Approximate values: calculated results with some random noise added.

For wide sample 4 of the a-Ti$_{0.50}$(Si,Ge)0.50/Si$_{0.5}$Ge$_{0.5}$ interface with the Ge atom at film site 15 replaced by Al (coordination shell of 5 Ti, 2 Ge and 2 Si), the segregation energy E$_{seg}$ from the bulk expected from approximate HSE06+SOC is -0.9 eV.
Note that the approximate r2SCAN (VASP, relaxed) segregation energy E$_{seg}$ from the bulk for a-Ti$_{0.50}$Si$_{0.50}$/Si (wide contact sample 10, dopant: As_Si, plane 4, site 1, NN: 4 Si) is -0.44 eV.
System: Ga_Si at the a-Ti$_{0.50}$Si$_{0.50}$/Si contact (sample 15, plane 1, site 3, neighbours: 2 Ti, 3 Si); functional: approximate HSE06 (Ansatz, unrelaxed, k points: 2); segregation energy E$_{seg}$ from the bulk: about -1.1 eV.
Property: segregation energy E$_{seg}$ from the bulk; system: As for Ge in the film (site 17, with 5 Ti, 1 Ge and 3 Si as neighbours) at a contact of amorphous Ti0.50(Si,Ge)0.50 on Si0.5Ge0.5, wide sample 3; approximate HSE06+SOC (Ansatz) value: about -1.25 eV.
